Estimates, from a fitted model

# ML-estimated highest phonon frequency [cm^-1]; ML-estimated volume per atom [Å³]
Tl2SeF4 473, 19.7
CrB2O5 1219, 8.6
AlRbH4 1845, 17.6
TiTm4Ce2Cl2O10 725, 14.8
AgNdS2 275, 22
CdLiBN2 1669, 12.1
W2Y2O7 729, 12.3
F 1108, 15.2
Pb0.4Sn0.4In0.2Se0.25Te0.75 85.7, 31
Cs2F16GeTa2 740, 17.4
Rb2WSeO6 981, 17.1
Ba2CoWS6 442, 23
Os4HoSb12 229, 23
NiGe2Dy2O8 839, 12.1
SnRb2F6 563, 16.9
InTb6Br10 229, 31
S2N2O 1489, 16.9
Ca0.96Eu0.04B6 1313, 10.3
Si4Ni13 345, 10.7
Cu2BaN2 671, 15.9
CdH4Nb6Cl2N2 1315, 13.0
P2C3N6 2234, 15.6
Sr2AlFeO5 789, 13.1
CuSeO4 937, 12.3